Formula & Space group & Case & Theory & Remark & Result \\
\hline
AlCr$_2$F$_{15}$Mg$_2$ & P2$_1$3, cubic & - & ML-r2SCAN+U & - & E$_f$ -3.23 eV per atom \\
Co$_{92}$B$_8$ metallic glass & - & - & ML-r2SCAN & a learned potential made the glass & density 8.71 g cm⁻³ \\
Mn$_{10}$Nb$_5$Ta$_3$W$_{12}$ & I4/mmm, tetragonal & - & ML-r2SCAN & - & rigidity modulus 114 GPa \\
CrMoW$_6$(100) slab & P4/mmm, tetragonal & - & ML-r2SCAN & - & work function φ 4.63 eV \\
amorphous 81WO$_3$–10.1Al$_2$O$_3$–8.9P$_2$O$_5$ (mol%) & - & - & ML-r2SCAN with HSE06's shift & a learned potential made the glass; this method failed a lab check & estimated E$_{Tauc}$ 4.17 eV \\
ZnO (10$\bar{1}$0)/LaSi$_2$ interface & - & - & ML-r2SCAN & - & interface energy per unit area -2.70 J/m^2 \\
amorphous Ti57Zr28La15 oxide & - & - & ML-r2SCAN with HSE06's shift & a learned potential made the glass; this method failed a lab check & estimated E$_{Tauc}$ 4.26 eV \\
cubic Laves phase Rh$_2$Sr & - & - & ML-r2SCAN & - & electron-phonon resistivity at 300 K 73 μΩ-cm \\
AlCoCs$_4$Mg$_2$S$_2$Te$_4$ & P4mm, tetragonal & - & ML-r2SCAN+rVV10 & - & rigidity modulus 13.4 GPa \\
AuOF & R-3 & Te on F's site & ML-r2SCAN with HSE06 band edges & further charges may be stable & (0/−1) charge transition level above the VBM 2.81 eV \\
Pb4SeO3 & P-1 & O and Se on each other's sites, charge: 0 & ML-r2SCAN+rVV10 & - & formation energy of a close antisite pair 1.41 eV \\
a-V$_{0.7}$La$_{0.3}$O$_{2.2}$ deposited on ML MoSe$_2$ & - & - & ML-r2SCAN with hybrid band edges & a learned potential made the glass; this method failed a lab check & conduction-band offset ΔE$_c$ (barrier for electrons) 0.60 eV \\